Approximate values from a learned model for real and hypothetical materials

With ML-r2SCAN, quasi-harmonic to first order, we obtain for ThCu₅ (P6/mmm, no. 191) a mean linear thermal expansion at 300 K by r2SCAN of 13.5 10⁻⁶/K. With ML-r2SCAN, we obtain for glassy Co–Ni–Fe–B (58 at.% Co, 24 at.% Ni, 11 at.% Fe and 7 at.% B) (remark: a learned potential made the glass) a formation energy of 0.07 eV/atom. With ML-LDA, we obtain for the (0001) surface of La5Mn3O (P63/mcm) a work function of 3.02 eV. Calculations on F-43m GaAs(110) on Cmcm TaB(010) with ML-r2SCAN+rVV10 (remark: this method failed a lab check) yield a work of separation of 3.27 J/m².